Learned estimates of DFT results:

ML-r²SCAN predicts that Fe2O5As (space group C2/m) has a C11 of 214 GPa. ML-r²SCAN gives TlMo2O5 (space group C2/m) a C11 of 166 GPa. ML-r²SCAN predicts that Au8Sn3Ga20Mn (space group Cmmm) has a C11 of 114 GPa. ML-r²SCAN gives IrGa2Al (space group Cmcm) a C11 of 187 GPa. ML-r²SCAN+U gives Cr3V2MgLi3O11 (space group R3m) a C11 of 290 GPa. ML-r²SCAN predicts that Zn7Ca11 (space group Fm-3m) has a C11 of 49 GPa. ML-r²SCAN+rVV10 gives BiSc2La2Sb (space group I4mm) a C11 of 100 GPa. ML-r²SCAN gives TiGd2O5 (space group Pnma) a C11 of 220 GPa. ML-r²SCAN predicts that HfAg2Sb2PdO10 (space group P4) has a C11 of 252 GPa. ML-r²SCAN+rVV10 predicts that CaSr7Ge8Te7As (space group P-3m1) has a C11 of 87 GPa. ML-r²SCAN predicts that PtPd3Ge2 (space group Ibam) has a C11 of 211 GPa. ML-r²SCAN gives Co6In4Mn8ScLa3 (space group P3m1) a C11 of 131 GPa. ML-r²SCAN+rVV10 predicts that Tl10PbN2H8Br2 (space group C2/m) has a C11 of 25 GPa. ML-r²SCAN gives Ir3ZrHf2 (space group Cmmm) a C11 of 289 GPa. ML-r²SCAN predicts that Ga2RbSb2 (space group Ibam) has a C11 of 45 GPa. ML-r²SCAN+rVV10 predicts that In5Cs9As8 (space group P-4n2) has a C11 of 40 GPa. ML-r²SCAN predicts that In2NiFe (space group Cmcm) has a C11 of 156 GPa. ML-r²SCAN predicts that AuCu3Ti4 (space group P4mm) has a C11 of 202 GPa. ML-r²SCAN gives ZrPtSrO3 (space group P21/m) a C11 of 187 GPa. ML-r²SCAN+U predicts that In2FeBiO6 (space group R3) has a C11 of 269 GPa. ML-r²SCAN+U predicts that FeGa2As3O12 (space group C2) has a C11 of 58 GPa. ML-r²SCAN+rVV10 and r²SCAN predicts that HgCaSrP2 (space group Cmc21) has a C11 of 114 GPa. ML-r²SCAN+rVV10 gives C4H10Cl4O2W (space group Cc) a C11 of 21 GPa. ML-r²SCAN predicts that YMgIrAl (space group Cmc21) has a C11 of 136 GPa. ML-r²SCAN predicts that Sm6O8Se (space group R-3) has a C11 of 188 GPa. ML-r²SCAN predicts that Au3FeGa3In9Sc12 (space group Fmmm) has a C11 of 133 GPa. ML-r²SCAN predicts that BeAgSnSb2S5 (space group Cm) has a C11 of 60 GPa. ML-r²SCAN predicts that Mg3Pd2Sn2 (space group C2/m) has a C11 of 116 GPa. ML-r²SCAN predicts that InZrAuS4 (space group Imma) has a C11 of 113 GPa. ML-r²SCAN gives SrZn3Ga (space group I-4m2) a C11 of 108 GPa. ML-r²SCAN predicts that CdCu2TeO6 (space group P4122) has a C11 of 213 GPa. ML-r²SCAN predicts that W4V3Ti (space group P-43m) has a C11 of 340 GPa.